ML-r²SCAN+SOC predicts that triclinic C16H26N2O7 (P1, No. 1) has a valence-band spin-splitting strength α_v of 0.027 eV Å. ML-r²SCAN+SOC gives tetragonal CuZn2AlS4 (I-42m, No. 121) a valence-band spin-splitting strength α_v of 0.071 eV Å. ML-r²SCAN+SOC gives orthorhombic KCeAuSe3 (Cmcm, No. 63) a valence-band spin-splitting strength α_v of 0.000 eV Å. ML-r²SCAN+SOC gives Rb2ZrBr4Cl2 (I4/mmm) a valence-band spin-splitting strength α_v of 0.000 eV Å. ML-r²SCAN+SOC gives tetragonal Cs2NpBr2Cl4 (I4/mmm, No. 139) a valence-band spin-splitting strength α_v of 0.000 eV Å. ML-r²SCAN+SOC gives orthorhombic Na2SiAs2 (Ibam, No. 72) a valence-band spin-splitting strength α_v of 0.000 eV Å. ML-r²SCAN+SOC gives TlCu2ICl2 (P21/m) a valence-band spin-splitting strength α_v of 0.000 eV Å. ML-r²SCAN+SOC predicts that trigonal MgIn4S7 (P-3m1, No. 164) has a valence-band spin-splitting strength α_v of 0.000 eV Å. ML-r²SCAN+SOC predicts that monoclinic V2CrMoO9 (Pc, No. 7) has a valence-band spin-splitting strength α_v of 0.056 eV Å. ML-r²SCAN+SOC predicts that triclinic C16H14ClNO3S (P1, No. 1) has a valence-band spin-splitting strength α_v of 0.048 eV Å. ML-r²SCAN+SOC predicts that monoclinic TlGaAl2Cl8 (Pc, No. 7) has a valence-band spin-splitting strength α_v of 0.058 eV Å. ML-r²SCAN+SOC gives orthorhombic LiInF4 (Cmmm, No. 65) a valence-band spin-splitting strength α_v of 0.000 eV Å. ML-r²SCAN+SOC gives rhombohedral ScGaO3 (R-3, No. 148) a valence-band spin-splitting strength α_v of 0.000 eV Å. ML-r²SCAN+SOC gives monoclinic RbAgGe3 (C2/c, No. 15) a valence-band spin-splitting strength α_v of 0.000 eV Å. ML-r²SCAN+SOC predicts that Ba3ScSb3 (Cmce) has a valence-band spin-splitting strength α_v of 0.000 eV Å. ML-r²SCAN+SOC gives trigonal Cs3MgCd2F9 (P-3m1, No. 164) a valence-band spin-splitting strength α_v of 0.000 eV Å.